Q: What does ML-DFT-r2SCAN give for a-Zr0.52Mo0.31Ni0.17 (remark: a learned potential made the glass)?
A: The formation energy is 0.03 eV/atom.

Task: estimate the ML-r2SCAN+rVV10 result for monolayer SnSe on Nb2CS2.
Answer: unrelaxed work of separation 0.43 J/m²

Q: What does ML-r2SCAN+rVV10 with HSE06 band edges give for C2/m Sc2Si2O7(110) on P63/mmc MoS2(0001)?
A: The valence offset (film less substrate) is -2.79 eV.

Q: What does ML-DFT-HSE06 give for non-crystalline Si0.48Zr0.46Mg0.06O1.94 (remark: a learned potential made the glass)?
A: The estimated gap with tail states is 5.31 eV.

Task: estimate the ML-r2SCAN+rVV10 result for monolayer SnSe supported on Zn(10-10).
Answer: unrelaxed work of separation 0.57 J/m²

Q: What does ML-r2SCAN+rVV10 give for the ordered KIn0.5Al0.5Te2(110) surface (space group I-42m)?
A: The ionization potential is 3.51 eV.

Task: estimate the ML-DFT-r2SCAN result for MnLiRhAl (space group F-43m).
Answer: shear modulus 63 GPa

Q: What does ML-r2SCAN+rVV10 give for the (10-11) surface of PtGe2S2 (space group R-3)?
A: The surface energy is 0.91 J/m².